Estimates for ideal, clean interfaces

surrogate r2SCAN+rVV10 predicts that Ti6Ge5(011)/orthorhombic CsPbBr3(010) (remark: this method failed a lab check: work of separation) has a work of separation (WoS) of 1.34 J m-2.
surrogate r2SCAN+rVV10 gives P63/mmc Ru(0001) on I4/mcm W5Si3(101) a work of separation (WoS) of 5.38 J m-2.
surrogate r2SCAN+rVV10 predicts that MgF2(110)/RbCl(110) has a work of separation (WoS) of 0.61 J m-2.
surrogate r2SCAN+rVV10 gives LaNi2(111)/Ca5P3O12F(0001) (remark: this method failed a lab check: work of separation) a work of separation (WoS) of 0.91 J m-2.
surrogate r2SCAN+rVV10 gives TiGa3(001)/Ta3AlC2(0001) a work of separation (WoS) of 4.49 J m-2.
surrogate r2SCAN+rVV10 predicts that TaAs(103)/RuB2(001) has a work of separation (WoS) of 2.72 J m-2.
surrogate r2SCAN+rVV10 gives I41/amd Sn(100) on Fm-3m Pt(100) a work of separation (WoS) of 3.68 J m-2.
surrogate r2SCAN+rVV10 gives Na3P(0001)/Sr2Si(010) a work of separation (WoS) of 0.91 J m-2.
surrogate r2SCAN+rVV10 predicts that ZrB12(111)/TaB2(0001) has a work of separation (WoS) of 7.3 J m-2.
surrogate r2SCAN+rVV10 gives P42/mnm IrO2(100) on Fd-3m LaRh2(110) a work of separation (WoS) of 4.02 J m-2.
surrogate r2SCAN+rVV10 gives Mo(100)/ZrTe3(001) a work of separation (WoS) of 2.43 J m-2.
surrogate r2SCAN+rVV10 gives Pa-3 PdAs2(111) on P63/mmc Ru(0001) a work of separation (WoS) of 3.43 J m-2.
surrogate r2SCAN+rVV10 predicts that Im-3m Mo(110) on Fm-3m NdTe(100) has a work of separation (WoS) of 2.22 J m-2.
surrogate r2SCAN+rVV10 gives Pm-3m NdCd(111) on P63/mmc Be(10-10) a work of separation (WoS) of 2.31 J m-2.
surrogate r2SCAN+rVV10 predicts that P63/mmc La(0001) on Fm-3m Au(100) has a work of separation (WoS) of 3.21 J m-2.
surrogate r2SCAN+rVV10 gives NbIr3(110)/Co2MnAl(100) a work of separation (WoS) of 5.37 J m-2.
surrogate r2SCAN+rVV10 predicts that TiO2(100) [P42/mnm]/TlCl(110) has a work of separation (WoS) of 0.37 J m-2.
surrogate r2SCAN+rVV10 gives AlAs(100)/BaMg2Sb2(0001) a work of separation (WoS) of 1.09 J m-2.
surrogate r2SCAN+rVV10 predicts that TiRu(100)/InGaO3(0001) (remark: this method failed a lab check: work of separation) has a work of separation (WoS) of 3.22 J m-2.
surrogate r2SCAN+rVV10 gives Zr3Te(110)/NaLuS2(10-14) (remark: this method failed a lab check: work of separation) a work of separation (WoS) of 1.42 J m-2.
surrogate r2SCAN+rVV10 gives P63/mmc Tb(10-11) on Pm-3m TiTc(110) a work of separation (WoS) of 3.25 J m-2.
surrogate r2SCAN+rVV10 gives CoPt(100)/Ba2ZnAs2(010) (remark: this method failed a lab check: work of separation) a work of separation (WoS) of 1.66 J m-2.
surrogate r2SCAN+rVV10 predicts that P63/mcm Ti5Si3(10-10) on Pnma ScAlO3(100) (remark: this method failed a lab check: work of separation) has a work of separation (WoS) of 2.64 J m-2.
surrogate r2SCAN+rVV10 gives Cu3Al(021)/NaRhO2(0001) (remark: this method failed a lab check: work of separation) a work of separation (WoS) of 0.91 J m-2.
surrogate r2SCAN+rVV10 gives Cu2CdSnTe4(101)/TlF3(010) a work of separation (WoS) of 1.11 J m-2.
surrogate r2SCAN+rVV10 gives Ti5Si4(001)/Ti3InN(100) a work of separation (WoS) of 3.59 J m-2.
surrogate r2SCAN+rVV10 predicts that NdSb(100)/Mo2N(001) has a work of separation (WoS) of 1.8 J m-2.
surrogate r2SCAN+rVV10 predicts that Pm-3m HfRu(100) on R-3m SrSn2As2(0001) has a work of separation (WoS) of 2.37 J m-2.
surrogate r2SCAN+rVV10 gives Pm-3m YbIn(111) on Im-3m W(110) a work of separation (WoS) of 3.01 J m-2.
surrogate r2SCAN+rVV10 gives V(110) on top of WSi-terminated W5Si3-structured W5Si3(110) (remark: this method has passed no lab check, and failed one on pairs that react) an interfacial cleavage energy of 5.37 J m-2.
surrogate r2SCAN+rVV10 gives P63/mmc BaAgP(10-10) on Fm-3m AgBr(100) a work of separation (WoS) of 0.88 J m-2.
surrogate r2SCAN+rVV10 gives Tb(10-11)/ZrRu(110) a work of separation (WoS) of 3.06 J m-2.